Machine-learning estimates, not calculations

cubic ZrC(100) on top of monoclinic TiS3(001); ML-predicted r²SCAN+rVV10 (remark: this method failed a lab check: work of separation); W_sep 1.45 J/m2
Fm-3m CdF2(111) on R-3m YOF(01-12); ML-predicted r²SCAN+rVV10; W_sep 1.63 J/m2
Pm-3m TiIr3(110) on Pnma GdAlO3(001); ML-predicted r²SCAN+rVV10 (remark: this method failed a lab check: work of separation); W_sep 3.07 J/m2
orthorhombic PtSi(100) on top of rhombohedral Ba2BiSbO6(0001); ML-predicted r²SCAN+rVV10 (remark: this method failed a lab check: work of separation); W_sep 1.94 J/m2
hexagonal TaSi2(10-10) on top of tetragonal CuAu(001); ML-predicted r²SCAN+rVV10; W_sep 3.71 J/m2
ferroelectric orthorhombic ZrO2(100) on top of tetragonal BaS3(001); ML-predicted r²SCAN+rVV10; W_sep 0.58 J/m2
trigonal CaZn2P2(0001) on top of tetragonal Ag2BaGeS4(110); ML-predicted r²SCAN+rVV10; W_sep 0.81 J/m2
delafossite PtCoO2(11-20) on top of cubic FeCo(110); ML-predicted r²SCAN+rVV10; W_sep 3.01 J/m2
P6/mmm NbAu2(11-20) on C2/m TiO(20-1); ML-predicted r²SCAN+rVV10; W_sep 2.87 J/m2
L12 VRh3(110) on top of orthorhombic Ca2SnO4(101); ML-predicted r²SCAN+rVV10 (remark: this method failed a lab check: work of separation); W_sep 2.54 J/m2
hexagonal WC(11-20) on top of zinc-blende AlSb(110); ML-predicted r²SCAN+rVV10 (remark: this method failed a lab check: work of separation); W_sep 2.14 J/m2
Pnma TiSi(110) on Fm-3m K2S(110); ML-predicted r²SCAN+rVV10 (remark: this method failed a lab check: work of separation); W_sep 1.23 J/m2
L12 VIr3(100) on top of orthorhombic TiP2S6(100); ML-predicted r²SCAN+rVV10 (remark: this method failed a lab check: work of separation); W_sep 2.55 J/m2
hexagonal Mg(10-10) on top of C15 HfMo2(111); ML-predicted r²SCAN+rVV10; W_sep 3.42 J/m2
Ti(0001)/BeO(10−10) (wurtzite type) interface; ML-predicted r²SCAN+rVV10 (remark: this method failed a lab check: a work of adhesion's change between two substrates); W_sep 1.34 J/m2
Fm-3m Ag(111) on Pna21 CdP2(110); ML-predicted r²SCAN+rVV10 (remark: this method failed a lab check: work of separation); W_sep 1.1 J/m2
Fd-3m Bi2Ru2O7(111) on P63/mmc BN(0001); ML-predicted r²SCAN+rVV10 (remark: this method failed a lab check: work of separation); W_sep 0.44 J/m2
tetragonal PtS(001) on top of cubic PbTe(100); ML-predicted r²SCAN+rVV10; W_sep 0.37 J/m2
P63/mmc Ti(0001) on Pm-3m TbHg(100); ML-predicted r²SCAN+rVV10; W_sep 3.11 J/m2
TaN(10-10) [P-6m2] on top of orthorhombic antiperovskite Sr3SiO(010); ML-predicted r²SCAN+rVV10 (remark: this method failed a lab check: work of separation); W_sep 1.24 J/m2
P63mc MoN(11-20) on P63/mmc Hf2S(0001); ML-predicted r²SCAN+rVV10; W_sep 4.66 J/m2
Pm-3m YbHg(100) on I41md NbP(103); ML-predicted r²SCAN+rVV10; W_sep 2.59 J/m2
C49 ZrSi2(021) on top of cubic Ca(110); ML-predicted r²SCAN+rVV10; W_sep 1.99 J/m2
trigonal CaIr2P2(10-10) on top of scheelite CaWO4(112); ML-predicted r²SCAN+rVV10; W_sep 1.06 J/m2
fluorite-type HgF2(110) on top of tetragonal Bi2O2Se(103); ML-predicted r²SCAN+rVV10; W_sep 1.21 J/m2
Cr(110)/ZrSi(111) (FeB type) interface; ML-predicted r²SCAN+rVV10 (remark: this method has passed no lab check, and failed one on pairs that react); W_sep 3.43 J/m2
fcc Cu(100) on top of cubic ScAuSn(100); ML-predicted r²SCAN+rVV10 (remark: this method failed a lab check: work of separation); W_sep 2.27 J/m2
tetragonal TiSb2(101) on top of tetragonal ScVO4(110); ML-predicted r²SCAN+rVV10 (remark: this method failed a lab check: work of separation); W_sep 1.02 J/m2
Fm-3m ThN(111) on Fd-3m HfMo2(111); ML-predicted r²SCAN+rVV10; W_sep 3.73 J/m2
P4/mmm MnPt(110) on I4/mmm HfH2(101); ML-predicted r²SCAN+rVV10; W_sep 3.05 J/m2
cubic VN(100) on top of rhombohedral HgIn(10-14); ML-predicted r²SCAN+rVV10; W_sep 1 J/m2
TiO2(110) [P42/mnm] on top of orthorhombic SrGa2Te4(110); ML-predicted r²SCAN+rVV10; W_sep 0.57 J/m2